A fitted model's guesses for known or invented materials (not first-principles results).

We ran ML-r2SCAN+rVV10 on a tetragonal CuAl$_{2}$(101)/trigonal Pr$_{2}$O$_{2}$Se(01$\bar{1}$1) junction (remark: this method failed a lab check) and found that its W$_{sep}$ is 1.01 J/m².
When Zr6InRu (I4/mmm) is calculated with ML-r2SCAN meta-GGA, the formation enthalpy is -0.23 eV atom⁻¹.
When a fluorine-for-oxygen substitution in BaLa$_{2}$O$_{5}$Pt (P4/mbm, #127) is calculated with ML-DD-RSH-CAM (remark: further charges may be stable), the E(+1/0) - E$_{VBM}$ is 3.61 eV.
When the TiN(001)/β-NaFeO2-type LiGaO$_{2}$(100) interface is calculated with ML-r2SCAN+rVV10 with HSE06 band edges, the E$_{c}$ − E$_{F}$ at the interface is 1.07 eV.
We ran ML-HSE06 hybrid DFT on an iron-for-sulfur substitution in ErNaS$_{2}$ (R$\bar{3}$m, #166) (remark: further charges may be stable; 4f levels left out) and found that its E(+1/0) - E$_{VBM}$ is 1.68 eV.
We ran ML-r2SCAN+rVV10 with HSE06 band edges on the Au(100)/MoSSe monolayer (S side down) junction (remark: this method failed a lab check) and found that its E$_{c}$ − E$_{F}$ at the interface is 0.51 eV.
We ran ML-r2SCAN+rVV10 on the (001) surface of OSc$_{2}$Si (I4$_{1}$/amd, #141) and found that its E$_{surf}$ is 1.15 J/m².
We ran ML-r2SCAN meta-GGA on a film of Ba$_{3}$Au on HfSiO$_{4}$ (remark: a learned potential made the glass; this method failed a lab check) and found that its effective work function is 3.63 eV.